Within ML-r2SCAN+rVV10 with HSE06 band edges, ZrSiO4(100) (I4_1/amd) covered by Nb2GaC(0001) (P6_3/mmc) (remark: this method failed a lab check) is found to have a φ_Bn of 1.59 eV.

Within ML-r2SCAN+rVV10 with HSE06 band edges, B6P(10-11) (R-3m) covered by TaN(11-20) (P-62m) (remark: this method failed a lab check) is found to have a φ_Bn of 1.36 eV.

Fm-3m YB12(100) on P41212 SiO2(001) was studied in ML-r2SCAN+rVV10 with HSE06 band edges (remark: this method failed a lab check), where its φ_Bn equals 3.15 eV.

AlN(11-20) (P6_3mc) covered by TiSi2(010) (Cmcm) was studied in ML-r2SCAN+rVV10 with HSE06 band edges (remark: this method failed a lab check), where its φ_Bn equals 2.31 eV.

Within ML-r2SCAN+rVV10 with HSE06 band edges, P-31m Ta2N(11-2-1) on P63mc AlN(10-10) (remark: this method failed a lab check) is found to have a φ_Bn of 2.59 eV.

BaO2H2(001) (P2_1/c) covered by TiSi2(010) (Cmcm) was studied in ML-r2SCAN+rVV10 with HSE06 band edges (remark: this method failed a lab check), where its φ_Bn equals 1.67 eV.

MgTe2O5(010) (Pbcn) covered by IrO2(110) (P4_2/mnm) was studied in ML-r2SCAN+rVV10 with HSE06 band edges (remark: this method failed a lab check), where its φ_Bn equals 2.33 eV.

Within ML-r2SCAN+rVV10 with HSE06 band edges, AlGa3N4(010) (Cm) [wurtzite (11-20)] covered by TaNi2(110) (I4/mmm) (remark: this method failed a lab check) is found to have a φ_Bn of 1.46 eV.

SrS(100) (Fm-3m) covered by TaIr3(110) (Pm-3m) was studied in ML-r2SCAN+rVV10 with HSE06 band edges (remark: this method failed a lab check), where its φ_Bn equals 0.75 eV.

Cu2CdSnTe4(001) (I-42m) covered by Au(100) (Fm-3m) was studied in ML-r2SCAN+rVV10 with HSE06 band edges (remark: this method failed a lab check), where its φ_Bn equals 0.15 eV.

Within ML-r2SCAN+rVV10 with HSE06 band edges, Si2N2O(010) (Cmc2_1) covered by W(110) (Im-3m) (remark: this method failed a lab check) is found to have a φ_Bn of 3.78 eV.

Within ML-r2SCAN+rVV10 with HSE06 band edges, AlGaAs2(001) (P-4m2) [zincblende (100)] covered by VN(100) (Fm-3m) (remark: this method failed a lab check) is found to have a φ_Bn of 1.11 eV.

Within ML-r2SCAN+rVV10 with HSE06 band edges, CaPdF6(01-12) (R-3) covered by W5Si3(110) (I4/mcm) (remark: this method failed a lab check) is found to have a φ_Bn of 1.01 eV.

KCl(100) (Fm-3m) covered by Cr(110) (Im-3m), fit 2 was studied in ML-r2SCAN+rVV10 with HSE06 band edges (remark: this method failed a lab check), where its φ_Bn equals 1.51 eV.

LuNiSb(110) (F-43m) covered by Cu3Au(100) (Pm-3m) was studied in ML-r2SCAN+rVV10 with HSE06 band edges (remark: this method failed a lab check), where its φ_Bn equals 0.27 eV.

Within ML-r2SCAN+rVV10 with HSE06 band edges, La2O3(01-11) (P-3m1) covered by CoSi2(111) (Fm-3m) (remark: this method failed a lab check) is found to have a φ_Bn of 1.86 eV.